Estimated by a model fitted to DFT

ML-predicted HSE06 run on HfZrO4 [Pc], C_Hf-Be_i complex, an ordered alloy (remark: shallow levels aren't counted) finished: thermodynamic charge transition level (+2/0) from the valence band = 3.7 eV